Machine-learning estimates, not calculations

* α-Al2O3 (R-3c), sulfur on the oxygen site paired with an oxygen atom at an interstitial site: ML-HSE06 (remark: shallow levels aren't counted) ε(+1/0) above the valence band maximum 2.33 eV